Neural-network predictions for real and hypothetical materials.

[ML-r2SCAN+rVV10] Fr5As2Br12 (space group R-3m): cohesive energy = 2.76 eV atom⁻¹
[ML-r2SCAN+rVV10] W7Tl2 (space group P-31m): cohesive energy = 6.67 eV atom⁻¹
[ML-r²SCAN] ZrCu3PC2 (space group R3m): cohesive energy = 5.26 eV atom⁻¹
[ML-r2SCAN+rVV10] Sc4PbS2 (space group R-3m): cohesive energy = 5.06 eV atom⁻¹
[ML-r2SCAN+rVV10] CsY3Ge2Te4 (space group P2/m): cohesive energy = 4.51 eV atom⁻¹
[ML-r²SCAN] Sr2AgGeAs2Ru4 (space group P-4m2): cohesive energy = 4.52 eV atom⁻¹
[ML-r²SCAN] Ca2Pd3Zn (space group R-3m): cohesive energy = 3.74 eV atom⁻¹
[ML-r2SCAN+rVV10] HgZn2Be2Te5 (space group I-4m2): cohesive energy = 2.85 eV atom⁻¹
[ML-r²SCAN] HfPt6Al5 (space group Cmmm): cohesive energy = 5.90 eV atom⁻¹
[ML-r²SCAN] UNi2Ir3 (space group P42/mnm): cohesive energy = 6.47 eV atom⁻¹
[ML-r²SCAN] MnAl48Ga24Fe7 (space group P-3m1): cohesive energy = 3.47 eV atom⁻¹
[ML-r²SCAN] ordered BeTe0.5Se0.5 (space group I-42d): cohesive energy = 3.76 eV atom⁻¹
[ML-r2SCAN+rVV10] Cs3AtF2 (space group Immm): cohesive energy = 3.37 eV atom⁻¹
[ML-r²SCAN] Rb3Y3TeS8 (space group R-3m): cohesive energy = 4.42 eV atom⁻¹
[ML-r2SCAN+rVV10] Na2AgAlP2 (space group Cmce): cohesive energy = 3.27 eV atom⁻¹
[ML-r2SCAN+rVV10] C30F26Pd4Se4 (space group P-1): cohesive energy = 5.22 eV atom⁻¹